an ML model of a learned potential predicts that a-Te54As24Ge22 has a mass density ρ_m of 5.20 g/cm^3.